A fitted model's guesses (not first-principles results)

| Crystal | Space group | Functional | Predicted Eg^dir [eV] |
|---|---|---|---|
| hexagonal Rb5AgP2 | P63/mmc | ML-DFT-r2SCAN | 0.8 |
| tetragonal MgGa2SiN4 | I-4 | ML-DFT-HSE06 | 4.4 |